Properties predicted by machine learning (not calculations)

Q: What does ML-PBEsol give for BaYSn5Pd3 (Pm, no. 6)?
A: The bulk resistivity at room temperature is 31.8 μΩ-cm.

Q: What does ML-PBEsol with spin–orbit coupling give for CoZn3 (P63/mmc, no. 194)?
A: The bulk resistivity at room temperature is 29.7 μΩ-cm.

Q: What does ML-r2SCAN give for Na3LiCe4Sn4 (P63mc, no. 186)?
A: The bulk resistivity at room temperature is 133 μΩ-cm.

Q: What does ML-PBEsol give for SmPd2In (Pmma, no. 51)?
A: The bulk resistivity at room temperature is 24.6 μΩ-cm.

Q: What does ML-r2SCAN give for CoHf3Si2 (Pbcn, no. 60)?
A: The bulk resistivity at room temperature is 122 μΩ-cm.

Task: estimate the ML-r2SCAN result for MnCoSn3Au15 (Pmm2, no. 25).
Answer: bulk resistivity at room temperature 23.5 μΩ-cm

Q: What does ML-r2SCAN give for Ti8Zn3FeCu4Sn6 (P-1, no. 2)?
A: The bulk resistivity at room temperature is 113 μΩ-cm.

Q: What does ML-PBEsol with spin–orbit coupling give for ZrBi2 (Fd-3m, no. 227)?
A: The bulk resistivity at room temperature is 56 μΩ-cm.

Task: estimate the ML-r2SCAN result for Ni5Pt2Sb (Fmmm).
Answer: bulk resistivity at room temperature 16.6 μΩ-cm

Q: What does ML-r2SCAN give for IrSnB (Fdd2, no. 43)?
A: The bulk resistivity at room temperature is 58 μΩ-cm.

Q: What does ML-r2SCAN give for Na2LiCN2 (P2/m, no. 10)?
A: The bulk resistivity at room temperature is 24.6 μΩ-cm.

Q: What does ML-PBEsol give for La2Rh15Ag2 (R-3m)?
A: The bulk resistivity at room temperature is 58 μΩ-cm.